GdTiNbO6 in P312
functional: ML-r2SCAN
J_s: 0.629 T